For Zn0.85Ca0.15O, the room-temperature ML-estimated bulk modulus is 119 GPa.
One useful number: I2La3PSe5 has an ML-estimated energy gap of 2.4 eV.